Crystal & Symmetry & Functional & Elastic stiffness constant C$_{12}$ [GPa] \\
\hline
RaAg$_{2}$GeS$_{4}$ & I222, #23 & ML-r2SCAN & 35 \\